Estimated by a model fitted to DFT

Q: What does ML-predicted r2SCAN+rVV10 give for the AlP(110)/CuGaS2(110) interface?
A: The work of separation W_sep is 1.9 J m⁻².

Q: What does ML-predicted r2SCAN+rVV10 give for Im-3m W(100) on Pm-3m FeNi3(100)?
A: The work of separation W_sep is 5.28 J m⁻².

Q: What does ML-predicted r2SCAN+rVV10 give for C2/c Cu6Sn5(001) on P-3m1 Sb2Te(0001)?
A: The work of separation W_sep is 0.82 J m⁻².

Q: What does ML-predicted r2SCAN+rVV10 give for the LiPd(0001)/ScTaO4(110) interface (remark: this method failed a lab check: work of separation)?
A: The work of separation W_sep is 1.06 J m⁻².

Q: What does ML-predicted r2SCAN+rVV10 give for Al(111) on MoN(10−11) (δ-MoN structure) (remark: this method has passed no lab check, and failed one on pairs that react)?
A: The work of separation W_sep is 2.97 J m⁻².

Task: estimate the ML-predicted r2SCAN+rVV10 result for the NbRu(101)/Ho2O2Se(0001) interface (remark: this method failed a lab check: work of separation).
Answer: work of separation W_sep 2.16 J m⁻²

Task: estimate the ML-predicted r2SCAN+rVV10 result for the PbF2(111)/As2Te3(001) interface.
Answer: work of separation W_sep 0.28 J m⁻²

Q: What does ML-predicted r2SCAN+rVV10 give for the hexagonal C(0001)/AlO2H(100) interface (remark: this method failed a lab check: work of separation)?
A: The work of separation W_sep is 0.25 J m⁻².

Task: estimate the ML-predicted r2SCAN+rVV10 result for the NiAl(110)–brookite-structured TiO2(001) interface (remark: this method failed a lab check: a work of adhesion's change between two substrates).
Answer: work of separation W_sep 1.29 J m⁻²

Task: estimate the ML-predicted r2SCAN+rVV10 result for the V3Sb(100)/LaCuO3(01-12) interface.
Answer: work of separation W_sep 6.41 J m⁻²

Task: estimate the ML-predicted r2SCAN+rVV10 result for the Ca(001)–layered boron nitride-structured BN(0001) interface (remark: this method failed its lab check).
Answer: work of separation W_sep 0.21 J m⁻²

Q: What does ML-predicted r2SCAN+rVV10 give for the Ba(110)–WO2(100) interface (remark: this method has passed no lab check, and failed one on pairs that react)?
A: The work of separation W_sep is 1.63 J m⁻².

Q: What does ML-predicted r2SCAN+rVV10 give for the Zr(10-11)/TaN(10-10) (P-6m2) interface?
A: The work of separation W_sep is 3.86 J m⁻².

Task: estimate the ML-predicted r2SCAN+rVV10 result for the RbI(100)/Lu2O3(100) interface.
Answer: work of separation W_sep 0.71 J m⁻²

Q: What does ML-predicted r2SCAN+rVV10 give for the Sm(0001)/HfTe2(0001) interface?
A: The work of separation W_sep is 1.57 J m⁻².

Q: What does ML-predicted r2SCAN+rVV10 give for the MgGeAs2(110)/CaO(100) interface?
A: The work of separation W_sep is 0.51 J m⁻².

Task: estimate the ML-predicted r2SCAN+rVV10 result for Fm-3m Co2FeSi(110) on I4/mcm Hf2Si(001).
Answer: work of separation W_sep 4.54 J m⁻²

Q: What does ML-predicted r2SCAN+rVV10 give for the NbP(101)/CuGaSe2(101) interface (remark: this method failed a lab check: work of separation)?
A: The work of separation W_sep is 1.98 J m⁻².

Task: estimate the ML-predicted r2SCAN+rVV10 result for V(110) on Nb2C(01−11) (anti-CdI2 structure) (remark: this method has passed no lab check, and failed one on pairs that react).
Answer: work of separation W_sep 4.67 J m⁻²

Q: What does ML-predicted r2SCAN+rVV10 give for P-3m1 Ta2C(0001) on Pnma Bi2S3(100) (remark: this method failed a lab check: work of separation)?
A: The work of separation W_sep is 2.73 J m⁻².

Task: estimate the ML-predicted r2SCAN+rVV10 result for P63/mmc CuAlO2(10-10) on Fd-3m MgAl2O4(100).
Answer: work of separation W_sep 1.63 J m⁻²

Q: What does ML-predicted r2SCAN+rVV10 give for the SrPd2(100)/WS2(0001) interface (remark: this method failed a lab check: work of separation)?
A: The work of separation W_sep is 1.08 J m⁻².

Task: estimate the ML-predicted r2SCAN+rVV10 result for the WN(0001)/CuAu3(111) interface.
Answer: work of separation W_sep 4.35 J m⁻²

Q: What does ML-predicted r2SCAN+rVV10 give for the MgAu(110)/InGaO3(10-12) interface (remark: this method failed a lab check: work of separation)?
A: The work of separation W_sep is 1.81 J m⁻².

Task: estimate the ML-predicted r2SCAN+rVV10 result for the HfSi2(021)/CsCl(110) interface (remark: this method failed a lab check: work of separation).
Answer: work of separation W_sep 0.32 J m⁻²

Q: What does ML-predicted r2SCAN+rVV10 give for P4/mbm Nb3B2(100) on P63/mmc Nb2AlC(0001)?
A: The work of separation W_sep is 5.04 J m⁻².

Task: estimate the ML-predicted r2SCAN+rVV10 result for Pnma Co2Si(101) on I4/mmm WSi2(001).
Answer: work of separation W_sep 4.81 J m⁻²

Q: What does ML-predicted r2SCAN+rVV10 give for the YRh2(100)/RbI(100) interface (remark: this method failed a lab check: work of separation)?
A: The work of separation W_sep is 0.77 J m⁻².

Task: estimate the ML-predicted r2SCAN+rVV10 result for Fd-3m Si(100) on I-42d CuBSe2(101).
Answer: work of separation W_sep 1.56 J m⁻²

Task: estimate the ML-predicted r2SCAN+rVV10 result for P6/mmm HfB2(0001) on Pnma Cr3C2(101).
Answer: work of separation W_sep 5.21 J m⁻²

Q: What does ML-predicted r2SCAN+rVV10 give for the BaPd(010)/YB6(110) interface?
A: The work of separation W_sep is 2.09 J m⁻².

Task: estimate the ML-predicted r2SCAN+rVV10 result for I4/mcm Ni2B(101) on R-3 Y6WO12(01-12) (remark: this method failed a lab check: work of separation).
Answer: work of separation W_sep 1.4 J m⁻²